Properties predicted by machine learning for possibly hypothetical materials.

We ran ML-r2SCAN+rVV10 with HSE06 band edges on tetragonal AgIn5Se8 (001) on a hexagonal InN (11-20) substrate and found that its conduction band offset (film relative to the substrate) is 0.31 eV.
We ran ML-r2SCAN+rVV10 with HSE06 band edges on cubic PbSe (110) on a tetragonal CuInSe2 (110) substrate and found that its conduction band offset (film relative to the substrate) is -0.27 eV.
When monoclinic In6S7 (001) on a tetragonal CuInS2 (110) substrate is calculated with ML-r2SCAN+rVV10 with HSE06 band edges, the conduction band offset (film relative to the substrate) is -0.17 eV.
When trigonal Mg3Nb6O11 (01-12) on a TiO2 (112) (I4_1/amd) substrate is calculated with ML-r2SCAN+rVV10 with HSE06 band edges, the conduction band offset (film relative to the substrate) is 0.52 eV.